# ML estimates for possibly hypothetical materials (not simulated directly)

At the ML-r²SCAN+rVV10 level, amorphous W34Se44Te22 (remark: a learned potential made the glass) shows a density of 7.6 g/cc.
According to ML-r²SCAN+rVV10, glassy (La<sub>2</sub>O<sub>3</sub>)<sub>0.315</sub>(HfO<sub>2</sub>)<sub>0.443</sub>(SiO<sub>2</sub>)<sub>0.215</sub>(Nb<sub>2</sub>O<sub>5</sub>)<sub>0.027</sub> (remark: a learned potential made the glass) has a density of 6.6 g/cc.
According to ML-r²SCAN+rVV10, glassy Si<sub>0.85</sub>Nb<sub>0.15</sub>O<sub>0.66</sub>N<sub>0.95</sub> (remark: a learned potential made the glass) has a density of 3.3 g/cc.
At the ML-r²SCAN+rVV10 level, glassy Sr<sub>15</sub>Ge<sub>33</sub>Se<sub>52</sub> (at.%) (remark: a learned potential made the glass) shows a density of 4.6 g/cc.
At the ML-r²SCAN+rVV10 level, amorphous Zr85Si15 oxide (remark: a learned potential made the glass) shows a density of 5.1 g/cc.
According to ML-DFT (r2SCAN), melt-quenched amorphous Ni<sub>59</sub>La<sub>33</sub>Si<sub>8</sub> (at.%) (remark: a learned potential made the glass) has a density of 7.4 g/cc.
At the ML-r²SCAN+rVV10 level, amorphous Si79B21 oxynitride with 59% N (remark: a learned potential made the glass) shows a density of 2.6 g/cc.
According to ML-r²SCAN+rVV10, glassy Hf<sub>0.56</sub>Zr<sub>0.28</sub>B<sub>0.16</sub>O<sub>0.2</sub>N<sub>1.15</sub> (remark: a learned potential made the glass) has a density of 8.1 g/cc.
At the ML-r²SCAN+rVV10 level, glassy Ta<sub>2</sub>O<sub>5</sub>–La<sub>2</sub>O<sub>3</sub> (92 mol% Ta<sub>2</sub>O<sub>5</sub>, 8 mol% La<sub>2</sub>O<sub>3</sub>) (remark: a learned potential made the glass) shows a density of 7.4 g/cc.
At the ML-DFT (r2SCAN) level, melt-quenched amorphous Fe<sub>73</sub>W<sub>11</sub>Si<sub>8</sub>B<sub>8</sub> (at.%) (remark: a learned potential made the glass) shows a density of 9.0 g/cc.
According to ML-DFT (r2SCAN), melt-quenched amorphous Fe<sub>45</sub>Co<sub>45</sub>Ta<sub>10</sub> (at.%) (remark: a learned potential made the glass) has a density of 9.6 g/cc.
According to ML-r²SCAN+rVV10, glassy Ga<sub>14</sub>Te<sub>86</sub> (at.%) (remark: a learned potential made the glass) has a density of 5.6 g/cc.
At the ML-r²SCAN+rVV10 level, glassy (TiO<sub>2</sub>)<sub>0.773</sub>(Nb<sub>2</sub>O<sub>5</sub>)<sub>0.135</sub>(Lu<sub>2</sub>O<sub>3</sub>)<sub>0.092</sub> (remark: a learned potential made the glass) shows a density of 5.0 g/cc.
At the ML-r²SCAN+rVV10 level, glassy (ZrO<sub>2</sub>)<sub>0.65</sub>(PbO)<sub>0.35</sub> (remark: a learned potential made the glass) shows a density of 6.4 g/cc.
At the ML-r²SCAN+rVV10 level, glassy Zr<sub>0.35</sub>Ge<sub>0.32</sub>B<sub>0.24</sub>Mg<sub>0.09</sub>O<sub>0.24</sub>N<sub>1.03</sub> (remark: a learned potential made the glass) shows a density of 4.6 g/cc.
According to ML-r²SCAN+rVV10, amorphous Zn51Zr34Ga15 oxide (remark: a learned potential made the glass) has a density of 5.5 g/cc.